Surrogate-model predictions

With ML-r2SCAN+rVV10, we obtain for Fd-3m NdPt2(100) on Fd-3m HfW2(100) an ideal work of separation of 5.18 J/m².
With ML-r2SCAN+rVV10, we obtain for Cmce Ga(111) on P63/mmc Ti2AlC(0001) an ideal work of separation of 3.79 J/m².
Calculations on Cmcm NbB(010) on F-43m InSb(110) with ML-r2SCAN+rVV10 (remark: this method failed a lab check: work of separation) yield an ideal work of separation of 2.63 J/m².
Calculations on P-3m1 MgCl2(0001) on P4/nmm BiOF(001) with ML-r2SCAN+rVV10 yield an ideal work of separation of 0.24 J/m².
With ML-r2SCAN+rVV10, we obtain for Ca(001) deposited on VSi2(0001) (remark: this method has passed no lab check, and failed one on pairs that react) an ideal work of separation of 1.92 J/m².
With ML-r2SCAN+rVV10, we obtain for I4/mmm WSi2(101) on P4/mbm V3B2(110) an ideal work of separation of 4.59 J/m².
Calculations on Pm-3m TmMg(110) on Pnma BaCu2Se2(001) with ML-r2SCAN+rVV10 (remark: this method failed a lab check: work of separation) yield an ideal work of separation of 2.53 J/m².
With ML-r2SCAN+rVV10, we obtain for P4/mmm BaNb4O6(001) on Fdd2 Y3Ge5(001) an ideal work of separation of 1.18 J/m².
Calculations on P6_3/mmc CuS(0001) on F-43m BP(111)B with ML-r2SCAN+rVV10 (remark: this method failed a lab check: work of separation) yield an ideal work of separation of 1.57 J/m².
Calculations on Fd-3m Fe3O4(100) on Fm-3m Rb2Se(110) with ML-r2SCAN+rVV10 (remark: this method failed a lab check: work of separation) yield an ideal work of separation of 0.77 J/m².
Calculations on Pm-3m VIr3(110) on P43212 Cu2S(100) with ML-r2SCAN+rVV10 (remark: this method failed a lab check: work of separation) yield an ideal work of separation of 2.43 J/m².
Calculations on Pm-3m ZrIr3(111) on Pnma Ni2Si(001) with ML-r2SCAN+rVV10 yield an ideal work of separation of 4.65 J/m².